README: all listed values are machine-learned estimates of what the stated method would give and should not be cited as calculations or measurements. Some random noise has been added.

The surrogate HSE E_bind (> 0 is attractive) for neutral defects for F on Te's site next to Hf on Zn's site in ZnTe (F-43m) is 0.9 eV.
For reference, the surrogate HSE binding energy (positive if they attract) (between neutral defects) for Bi at the Ti position neighboring F at the O position in rutile (TiO$_{2}$) is 1.1 eV.
Here the binding energy (positive if they attract) (between neutral defects) for a Re atom occupying a B lattice site paired with Fe at an interstitial site in zincblende boron arsenide is given by surrogate HSE as 0.9 eV.
For the binding energy (positive if they attract) (between neutral defects) of the complex formed by an Au dopant on a Ce site and an Au dopant on a Ce site in ceria (CeO₂), surrogate HSE yields -0.05 eV.
Here the pairing energy (neutral defects, positive if bound) for the Ta–vacancy complex (TaB–VN) in BN (F4̄3m) is given by surrogate HSE as 4.04 eV.
Next is a substitutional fluorine impurity at the oxygen site next to a hydrogen interstitial (F_O–Hᵢ) in HfO₂ (Pca2₁, orthorhombic), where surrogate HSE puts the association energy (neutral pair from neutral constituents, positive if bound) at 0.5 eV.
With the surrogate HSE functional, the pair dissociation energy (energy needed to split the neutral pair into isolated neutral defects) for a vacant S site immediately neighbouring a single Se atom replacing S in 1L-WS₂ works out to 1.1 eV.
System: a defect pair of the Mo interstitial and the Al interstitial in sinoite (Si2N2O); functional: surrogate HSE; binding energy of the complex for neutral defects (> 0 is attractive): about 2.01 eV.
The surrogate HSE prediction for the pairing energy (isolated neutral defects minus neutral pair, positive if bound) of 1L-MoSe₂ with an extra Ag atom on the monolayer sitting right next to Cr on the Mo sublattice is 1.56 eV.
With surrogate HSE, the pairing energy for neutral defects (energy cost of separating the pair) for Br on Se's site next to interstitial vanadium in 2H-WSe2 (P63/mmc) is 0.93 eV.
Surrogate HSE puts the defect binding energy (pair and separate parts all uncharged, positive means bound) for a complex of an added Mo atom on top of the layer and a single Sb atom replacing Se at nearest-neighbour separation in 1L-MoSe₂ at 1.3 eV.
The surrogate HSE value of the binding energy E_b (> 0 is attractive) for neutral defects for a chlorine interstitial defect next to a substitutional zinc impurity (Clᵢ–Zn(C)) in C (Fd3̄m) is about 3.90 eV.
Within surrogate HSE, the complex binding energy (isolated defects minus complex) for neutral defects for As incorporated on the N sublattice adjacent to In incorporated on the Ga sublattice in alpha-GaN comes to 0.6 eV.
The binding energy of the complex (neutral defects, energy cost of separating the pair) obtained with surrogate HSE for Nb$_\text{i}$–W$_\text{i}$ in cubic CdTe is 3.5 eV.
Note on the Pd interstitial neighboring the Pd interstitial in diamond (C): association energy (energy cost of separating the pair) for neutral defects with surrogate HSE is 4.3 eV.
